Machine-learning estimates, not calculations

{"compound": "zircon (ZrSiO4)", "system": "Al dopant on a Si site paired with a Nb dopant on a Si site", "method": "ML-HSE06", "binding energy (positive = bound) for Al_Si′ + Nb_Si× -> (Al_Si-Nb_Si)′ [eV]": 0.09}
{"compound": "2H-MoS2", "space_group": "P63/mmc", "system": "Sn on Mo's site next to interstitial Li", "method": "estimated HSE06", "binding energy (positive = bound) for Sn_Mo′ + Li_i• -> (Sn_Mo-Li_i)× [eV]": 0.49}
{"compound": "c-indium(III) oxide", "system": "Cl dopant on an O site paired with a Mg dopant on an In site", "method": "ML-HSE06", "binding energy (positive = bound) for Cl_O• + Mg_In′ -> (Cl_O-Mg_In)× [eV]": 0.85}
{"compound": "α-quartz GeO2", "space_group": "P3121", "system": "In on Ge's site next to Sc on Ge's site", "method": "ML-estimated HSE06", "binding energy (positive = bound) for neutral pair from neutral constituents [eV]": 1.05}
{"compound": "4H-silicon carbide", "space_group": "P63mc, no. 186", "system": "Ag dopant on a C site paired with interstitial F", "method": "estimated HSE06", "binding energy (positive = bound) for Ag_C• + F_i′ -> (Ag_C-F_i)× [eV]": 1.89}
{"compound": "m-zirconium dioxide", "system": "Li dopant on a Zr site paired with interstitial Co", "method": "estimated HSE06", "binding energy (positive = bound) for Li_Zr′′′ + Co_i• -> (Li_Zr-Co_i)′′ [eV]": 1.56}
{"compound": "β-Si3N4", "space_group": "P63/m", "system": "C on N's site next to Ga on Si's site", "method": "ML-predicted HSE06", "binding energy (positive = bound) for C_N′ + Ga_Si′ -> (C_N-Ga_Si)′′ [eV]": -1.05}
{"compound": "gallium(III) nitride", "system": "C dopant on a N site paired with a Sr dopant on a Ga site", "method": "ML-estimated HSE06", "binding energy (positive = bound) for neutral pair from neutral constituents [eV]": 0.84}